GeLaMn (201) surface (Pnma, No. 62)
functional: ML-DFT (r2SCAN)
surface energy: 1.08 J/m²

Ni8Zr (001) surface (I4/mmm, No. 139)
functional: ML-DFT (r2SCAN)
surface energy: 2.36 J/m²

MoO4Se (100) surface (P21, No. 4)
functional: ML-r2SCAN+rVV10
surface energy: 0.37 J/m²

OSc3Sn (100) surface (Pm-3m, No. 221)
functional: ML-r2SCAN+rVV10
surface energy: 1.15 J/m²